Machine-learning estimates for real and hypothetical materials (not first-principles results)

[ML-r2SCAN meta-GGA] Ba2Mg2ZrV5O14 (space group I4/mmm) (remark: without LO-TO splitting): top zone-centre optical mode = 738 cm^-1
[ML-r2SCANh] MgZnSi2P4 (space group I-4) (remark: without LO-TO splitting): top zone-centre optical mode = 491 cm^-1
[ML-r2SCAN meta-GGA] PtCrHfO6 (space group P42nm) (remark: without LO-TO splitting): top zone-centre optical mode = 772 cm^-1
[ML-r2SCANh] PbWO4 (space group C2/m) (remark: without LO-TO splitting): top zone-centre optical mode = 971 cm^-1
[ML-r2SCAN meta-GGA] Rb2HZrO4·6H2O (space group Cc) (remark: without LO-TO splitting): top zone-centre optical mode = 3725 cm^-1
[ML-r2SCAN meta-GGA] Lu3S4Cl (space group P21/m) (remark: without LO-TO splitting): top zone-centre optical mode = 355 cm^-1
[ML-r2SCAN meta-GGA] ScAsTe (space group Pnma) (remark: without LO-TO splitting): top zone-centre optical mode = 255 cm^-1
[ML-r2SCAN+U] Fe(TeO3)F (space group P21/c) (remark: without LO-TO splitting): top zone-centre optical mode = 786 cm^-1
[ML-r2SCAN meta-GGA] Ag2In2ZrS6 (space group P-31m) (remark: without LO-TO splitting): top zone-centre optical mode = 310 cm^-1
[ML-r2SCAN+U] Sc2GaVO6 (space group R3) (remark: without LO-TO splitting): top zone-centre optical mode = 668 cm^-1
[ML-r2SCAN meta-GGA] Bi2Mo3O12 (space group P31c) (remark: without LO-TO splitting): top zone-centre optical mode = 963 cm^-1
[ML-r2SCAN+D4] K2Mg2Ge2O7 (space group P-31m) (remark: without LO-TO splitting): top zone-centre optical mode = 833 cm^-1
[ML-r2SCAN meta-GGA] Nb2Sb3AsO15 (space group P-4) (remark: without LO-TO splitting): top zone-centre optical mode = 925 cm^-1
[ML-r2SCAN meta-GGA] Mg2CrO5 (space group C2/m) (remark: without LO-TO splitting): top zone-centre optical mode = 1025 cm^-1
[ML-r2SCAN meta-GGA] Na8Bi2PdO10 (space group C2/m) (remark: without LO-TO splitting): top zone-centre optical mode = 570 cm^-1
[ML-r2SCAN meta-GGA] Ca5ZnO6 (space group C2/m) (remark: without LO-TO splitting): top zone-centre optical mode = 517 cm^-1
[ML-r2SCAN meta-GGA] YMnSiO5 (space group C2/c) (remark: without LO-TO splitting): top zone-centre optical mode = 963 cm^-1
[ML-r2SCAN+rVV10] Ra(BrO3)2 (space group P21) (remark: without LO-TO splitting): top zone-centre optical mode = 851 cm^-1
[ML-r2SCAN+U] MgSiNi3O7 (space group C2/c) (remark: without LO-TO splitting): top zone-centre optical mode = 881 cm^-1
[ML-r2SCAN meta-GGA] NiBi3 (space group P4/mmm) (remark: without LO-TO splitting): top zone-centre optical mode = 183 cm^-1
[ML-r2SCAN+U] Ca9CdO10 (space group Cmmm) (remark: without LO-TO splitting): top zone-centre optical mode = 498 cm^-1
[ML-r2SCAN+U] La25Ti2Fe3O45 (space group P1) (remark: without LO-TO splitting): top zone-centre optical mode = 631 cm^-1
[ML-r2SCAN meta-GGA] AgF (space group Pmmn) (remark: without LO-TO splitting): top zone-centre optical mode = 284 cm^-1
[ML-r2SCAN meta-GGA] Mg2OTe (space group P4/nmm) (remark: without LO-TO splitting): top zone-centre optical mode = 517 cm^-1